According to ML-r2SCAN, KYW2S8 (P212121) has an effective mass (holes) of 2.52 m0.
At the ML-r2SCAN+rVV10 level, KAlAs (C2/m) shows an effective mass (holes) of 0.69 m0.
According to ML-r2SCAN+rVV10, AgZnInSe3 (Cm) has an effective mass (holes) of 0.58 m0.
At the ML-r2SCAN level, Na2HfTa2AsN7 (I-4) shows an effective mass (holes) of 1.76 m0.
According to ML-r2SCAN+rVV10, averaged at 300 K, Cs2PaOBr5 (I4mm) has a mean hole effective mass m_h* of 2.47 m0.
According to ML-r2SCAN, Cs8CuSb7Pb8 (P2_12_12_1) has an effective mass (holes) of 2.05 m0.
At the ML-r2SCAN+rVV10 level, SrTh2Te5 (I4/mcm) shows an effective mass (holes) of 0.45 m0.
At the ML-r2SCAN+U level, MgMn5Cr(PO4)6 (P1) shows an effective mass (holes) of 6.2 m0.